| Formula | Symmetry | Method | Vibrational free energy at 200 K [meV atom⁻¹] |
|---|---|---|---|
| Zn3SnGe2As6 | I-42d, no. 122 | ML-r²SCAN+rVV10 | 7.5 |
| NbNiSi | Pnma, no. 62 | ML-r2SCAN | 32.8 |
| Ba3V6Fe2Mo4O30 | P-1, no. 2 | ML-r²SCAN+U | 57.2 |
| YF3 | I-4, no. 82 | ML-r2SCAN | 38.2 |
| Pb3Nb2O8 | Fm-3c, no. 226 | ML-r2SCAN | 29.5 |
| RuPdO4 | Fd-3m | ML-r2SCAN | 65.5 |
| Cd2Sn2As3N | P-42m, no. 111 | ML-r²SCAN+rVV10 | 4.3 |
| Ag3SO3F3 | R3 | ML-r2SCAN | 29.8 |
| Ca3FeRhO6 | C2/c | ML-r2SCAN | 49.8 |
| Ba2SiTe2O2 | P2_1/m, no. 11 | ML-r²SCAN+rVV10 | 14.4 |
| CrGeO3 | P-31m | ML-r²SCAN+rVV10 | 70.8 |
| Ta5C6 | P6_3/mcm, no. 193 | ML-r2SCAN | 64.4 |